Rough figures, taken from calculations and perturbed at random

Calculations on Ca on the Hf sublattice and F substituting for O side by side in monoclinic HfO2 with approximate HSE06 (remark: the host may rearrange around Ca_Hf–F_O(+1); the host may rearrange around Ca_Hf(0)) yield a binding energy for Ca_Hf(0) + F_O(+1) → Ca_Hf–F_O(+1) of 0.61 eV.